Estimated by a model fitted to DFT

low quartz (SiO<sub>2</sub>), (Cu<sub>i</sub>–O<sub>i</sub>) defect complex by ML-predicted HSE06 → complex binding energy (positive = bound) for Cu<sub>i</sub> (q = +1) + O<sub>i</sub> (q = 0) ⇌ (Cu<sub>i</sub>–O<sub>i</sub>) (q = +1) 1.15 eV
m-ZrO<sub>2</sub>, (Sn<sub>Zr</sub>–F<sub>i</sub>) defect complex by estimated HSE06 (remark: shallow levels aren't counted) → (0/−) charge transition level above the VBM 1.27 eV
hafnium oxide HfO<sub>2</sub> (Pca2<sub>1</sub>), (N<sub>O</sub>–Na<sub>i</sub>) defect complex by ML-HSE06 → complex binding energy (positive = bound) for Fermi level at the host's own trapped hole's level -0.7 eV
α-Al<sub>2</sub>O<sub>3</sub> (R-3c), (B<sub>Al</sub>–Re<sub>Al</sub>) defect complex by estimated HSE06 → complex binding energy (positive = bound) for B<sub>Al</sub> (q = -2) + Re<sub>Al</sub> (q = -1) ⇌ (B<sub>Al</sub>–Re<sub>Al</sub>) (q = -3) 1.14 eV
β-Si<sub>3</sub>N<sub>4</sub> (P6<sub>3</sub>/m), (Ca<sub>Si</sub>–V<sub>N</sub>) defect complex by ML-HSE06 (remark: shallow levels aren't counted) → (−/2−) charge transition level above the VBM 4.26 eV
cubic Y<sub>2</sub>O<sub>3</sub>, (Zn<sub>Y</sub>–V<sub>O</sub>) defect complex by estimated HSE06 (remark: shallow levels aren't counted) → (−/2−) charge transition level above the VBM 5.16 eV
BN (F-43m), O on N's site next to interstitial Li by ML-predicted HSE06 → complex binding energy (positive = bound) for O<sub>N</sub> (q = 0) + Li<sub>i</sub> (q = +1) ⇌ (O<sub>N</sub>–Li<sub>i</sub>) (q = +1) 0.66 eV
4H-SiC, (V<sub>Si</sub>–Na<sub>i</sub>) defect complex by ML-HSE06 (remark: shallow levels aren't counted) → (−/2−) charge transition level below the CBM 1.11 eV
gallium nitride GaN, (Li<sub>Ga</sub>–Mo<sub>Ga</sub>) defect complex by estimated HSE06 → complex binding energy (positive = bound) for neutral defects 4.39 eV
indium gallium zinc oxide InGaZnO<sub>4</sub> (P2/m), (Ta<sub>Zn</sub>–V<sub>Ga</sub>) defect complex, an ordered alloy by estimated HSE06 (remark: shallow levels aren't counted) → (2+/+) charge transition level above the VBM 0.63 eV